Within an ML model of a learned potential, amorphous Y52As48 oxynitride with 37% N is found to have a density of 4.85 g/cm3. amorphous (SiO2)0.578(Y2O3)0.205(TiO2)0.108(SrO)0.108 was studied in an ML model of a learned potential, where its density equals 3.64 g/cm3. amorphous (MgO)0.551(TeO2)0.326(Al2O3)0.067(Ta2O5)0.056 was studied in an ML model of a learned potential, where its density equals 4.49 g/cm3. Within an ML model of a learned potential, amorphous Ga7Si12Se18S63 (at.%) is found to have a density of 2.42 g/cm3. amorphous Si19Ge25Se56 was studied in an ML model of a learned potential, where its density equals 3.85 g/cm3. Within an ML model of a learned potential, amorphous Ga4Ge28Sb9Te14Se45 (at.%) is found to have a density of 4.82 g/cm3. Within an ML model of a learned potential, amorphous Ta0.92La0.08O1.76N0.44 is found to have a density of 6.09 g/cm3. Within an ML model of a learned potential, amorphous Si49Al42Y9 oxynitride with 25% N is found to have a density of 2.99 g/cm3. amorphous Si0.57Ti0.26Y0.17O1.748N0.112 was studied in an ML model of a learned potential, where its density equals 3.19 g/cm3. Within an ML model of a learned potential, amorphous (SiO2)0.53(SrO)0.41(MgO)0.06 is found to have a density of 3.38 g/cm3. Within an ML model of a learned potential, amorphous Ge21Ga11Se50Te18 is found to have a density of 4.57 g/cm3. Within an ML model of a learned potential, amorphous Ga8As10Te11Se71 (at.%) is found to have a density of 4.49 g/cm3. Within an ML model of a learned potential, amorphous Sb27Te28Se45 is found to have a density of 5.41 g/cm3. amorphous Ga13Ge17Si22Se8S40 (at.%) was studied in an ML model of a learned potential, where its density equals 2.98 g/cm3. Within an ML model of a learned potential, amorphous Ti7Sb14As2Te77 is found to have a density of 5.80 g/cm3. amorphous (MgO)0.667(La2O3)0.137(SiO2)0.143(Ta2O5)0.054 was studied in an ML model of a learned potential, where its density equals 4.68 g/cm3. amorphous Si33As30Te37 (at.%) was studied in an ML model of a learned potential, where its density equals 4.28 g/cm3. amorphous Ga18As11Sb28Se43 (at.%) was studied in an ML model of a learned potential, where its density equals 5.20 g/cm3. Within an ML model of a learned potential, amorphous Si0.55Ti0.45O1.24N0.507 is found to have a density of 3.24 g/cm3. Within an ML model of a learned potential, amorphous 44.1Al₂O₃·29.9MgO·13.4La₂O₃·12.6SiO₂ is found to have a density of 3.63 g/cm3. Within an ML model of a learned potential, amorphous As80Se3S17 (at.%) is found to have a density of 4.17 g/cm3. amorphous Al0.54Si0.46O1.258N0.315 was studied in an ML model of a learned potential, where its density equals 2.73 g/cm3. amorphous Ge12As13Se75 (at.%) was studied in an ML model of a learned potential, where its density equals 4.06 g/cm3. Within an ML model of a learned potential, amorphous La55Si42Ti3 oxide is found to have a density of 4.81 g/cm3.